Predictions of a model fitted to DFT.

[ML-r²SCAN+rVV10] Ag2HgSnTeSe3 (Cm), at 300 K: lattice thermal conductivity κ_pure of isotopically pure material = 0.35 W/mK
[ML-r2SCAN] Ca4TiPtSeO12 (P-31c), at 300 K: lattice thermal conductivity κ_pure of isotopically pure material = 4.3 W/mK
[ML-r²SCAN+rVV10] SbTlSe (Pnma), temperature: 300: κL (avg., isotopically pure, 300 K, r2SCAN-BTE) = 0.91 W/mK
[ML-r2SCAN] Y3Cd4P5O9 (P4/nmm): κL (avg., isotopically pure, 300 K, r2SCAN-BTE) = 3.3 W/mK
[ML-r2SCAN] ZnSc2O4 (Fd-3m), at 300 K: lattice thermal conductivity κ_pure of isotopically pure material = 15.2 W/mK
[ML-r²SCAN+U] MnFeO2 (R-3m), at 300 K: lattice thermal conductivity κ_pure of isotopically pure material = 10.0 W/mK
[ML-r2SCAN] In2SiTe (I-42d): κL (avg., isotopically pure, 300 K, r2SCAN-BTE) = 6.4 W/mK
[ML-r²SCAN+U] K2TiGeO4 (Pmn21), at 300 K: lattice thermal conductivity κ_pure of isotopically pure material = 1.73 W/mK
[ML-r2SCAN] Li3AgNp2S6 (P-4): κL (avg., isotopically pure, 300 K, r2SCAN-BTE) = 1.33 W/mK
[ML-r²SCAN+rVV10] RbNaCd3S6 (P21/c): κL (avg., isotopically pure, 300 K, r2SCAN-BTE) = 0.82 W/mK
[ML-r2SCAN] CuHg2AlS4 (I-42m), temperature: 300: κL (avg., isotopically pure, 300 K, r2SCAN-BTE) = 0.96 W/mK
[ML-r2SCAN] K2AuSb (Cmcm): κL (avg., isotopically pure, 300 K, r2SCAN-BTE) = 0.74 W/mK
[ML-r2SCAN] YScB2N4 (R-3m), temperature: 300: κL (avg., isotopically pure, 300 K, r2SCAN-BTE) = 21.7 W/mK
[ML-r²SCAN+U] NiW2O7 (Cc), at 300 K: lattice thermal conductivity κ_pure of isotopically pure material = 4.2 W/mK
[ML-r²SCAN+U] Mg12Sn3S10O5 (P21/c), at 300 K: lattice thermal conductivity κ_pure of isotopically pure material = 2.43 W/mK
[ML-r²SCAN+rVV10] IrTe6Br3 (R-3c), at 300 K: lattice thermal conductivity κ_pure of isotopically pure material = 1.13 W/mK